Values estimated by a neural network for real and hypothetical materials (not first-principles results).

When Ti3Cd6AgSn2Te (space group Imm2, No. 44) is calculated with ML-r2SCAN meta-GGA, the electronic density of states N(E_F) with SO coupling is 0.356 per eV per atom.
When Cr2GeTe2Se8 (space group I222) is calculated with ML-r2SCAN+rVV10, the SOC-corrected cohesive energy is 3.15 eV per atom.
We ran ML-r2SCAN+rVV10 shifted to the HSE06 gap on CaSrSbI (space group R-3m, No. 166) and found that its optical absorption coefficient for vertical transitions at a wavelength of 589 nm is 0.0 per μm.
When La12Ir9Pd14Rh (space group Cm, No. 8) is calculated with ML-r2SCAN meta-GGA, the ratio of absorption cross-section to particle volume for a small sphere suspended in water at wavelengths of 700 to 1350 nm is 4.36 μm²/μm³.
When MgZr2Cu9 (space group P4/mmm) is calculated with ML-r2SCAN meta-GGA, the CIE 1976 lightness is 78.0.
When La2Al4AuGa3 (space group P-4m2, No. 115) is calculated with ML-r2SCAN meta-GGA, the unscreened Drude plasma frequency ħω_p is 2.97 eV.
We ran ML-r2SCAN meta-GGA on IrSn4 (space group I4/m, No. 87) and found that its spin polarization of the density of states at the Fermi level is 2 %.
When PtTa5Mn4 (space group P4/mmm, No. 123) is calculated with ML-r2SCAN meta-GGA, the product of bulk resistivity and mean free path (ρ_0λ) along the optimal axis is 14.7 ×10⁻¹⁶ Ω m².
We ran ML-r2SCAN+rVV10 and r2SCAN on SrIn2S4 (space group Cccm) and found that its hole effective mass including the polaron correction is 1.48 m_0.
We ran ML-r2SCAN meta-GGA on La3Ti24Ga7Co2Au3 (space group I-4m2) and found that its lowest unscreened intraband plasma energy over electric-field directions is 1.07 eV.
We ran ML-r2SCAN meta-GGA on Sn2TiZn (space group P4/mmm) and found that its cohesive energy is 3.15 eV per atom.
We ran ML-r2SCAN+rVV10 on ScCrMn3P5 (space group P-6m2, No. 187) and found that its energy of the lowest non-ferromagnetic order relative to the ferromagnetic state is -50 meV per magnetic atom.
We ran ML-r2SCAN+U+rVV10 on Ca3VCl8 (space group R-3m) and found that its energy of the next same-spin conduction band above the lowest conduction band is 0.10 eV.
We ran ML-r2SCAN+rVV10 shifted to the HSE06 gap on C13H15Cl2MgO2 (space group P1) and found that its 589 nm birefringence is 0.244.
When FeTiPO6 (space group P-31c, No. 163) is calculated with ML-r2SCAN+U, the ∂E_g/∂p is 16 meV/GPa.
We ran ML-r2SCAN meta-GGA on BaZr3O4N2 (space group Pm, No. 6) (at T = 300 K) and found that its lattice thermal conductivity κ_L for 100 nm grains is 2.73 W/m·K.
When CaSrHf2O6 (space group C2/c, No. 15) is calculated with ML-r2SCAN and HSE06, the refractive index is 1.81.
When the hexagonal ZrNi3(10-10)/trigonal GST(0001) interface is calculated with ML-r2SCAN+rVV10 with HSE06 band edges (remark: this method failed a lab check), the p-type SBH is 0.20 eV.
We ran ML-r2SCAN meta-GGA on a neutral In vacancy (VIn) in CuInGeSe4 (space group I-4, No. 82) (In-rich regime) and found that its unrelaxed defect formation energy is 4.04 eV.
We ran ML-r2SCAN meta-GGA on NiHg (space group Pm-3m) and found that its resistivity–mean free path product (ρλ) is 8.4 ×10⁻¹⁶ Ω m².
When VCo2Cu (space group Fm-3m, No. 225) is calculated with ML-r2SCAN meta-GGA, the spin wave (SW) bandwidth W_SW is 440 meV.
We ran ML-r2SCAN+U shifted to the HSE06 gap on FrMo2O3(PO4)2 (space group P2_1/c, No. 14) and found that its predicted energy difference ΔE (absorption onset minus band gap) is 0.139 eV.
When Ba4IrAgZn2 (space group P-6m2, No. 187) is calculated with ML-r2SCAN+rVV10, the interband contribution to ε_2 at 1 eV is 26.5.
We ran ML-r2SCAN meta-GGA on ZrB8 (space group Cm, No. 8) (remark: probably metallic, and in good metals electrons carry most of the heat) and found that its minimum lattice thermal conductivity is 2.89 W/m·K.
When V5Zn2Sn8Hg6Au9 (space group P1, No. 1) is calculated with ML-r2SCAN meta-GGA, the interband contribution to ε_2 at 1 eV is 38.0.
We ran ML-r2SCAN meta-GGA on Ti5Pt6Pd (space group Immm, No. 71) and found that its interband contribution to ε_2 at 0.5 eV is 72.
We ran ML-r2SCAN meta-GGA on the (120) surface plane of Ca3Mg2Mo5O20 (space group Ibam, No. 72) and found that its tensile surface stress τ averaged over in-plane directions is 0.46 N/m.
We ran ML-r2SCAN meta-GGA on Sr2Pt6Zn (space group P-3m1, No. 164) and found that its solar energy absorption of an opaque layer is 41.7 %.
When Ca2PdTiO6 (space group P21/c) is calculated with ML-r2SCAN meta-GGA, the density is 4.88 g/cm^3.
We ran ML-r2SCAN+SOC on C18H10F2N2O4 (space group P2_1/c, No. 14) and found that its valence-band spin-splitting coefficient α is 0.0000 eV Å.
We ran ML-r2SCAN meta-GGA on Y6TlS2Se3 (space group C2/m, No. 12) and found that its electronic density of states at the Fermi level N(E_F) is 0.392 per eV per atom.
When MoO3 (molybdenum trioxide) (space group P-1, No. 2) (at T = 300 K) is calculated with ML-r2SCAN meta-GGA, the lattice thermal conductivity κ_L for 100 nm grains is 4.15 W/m·K.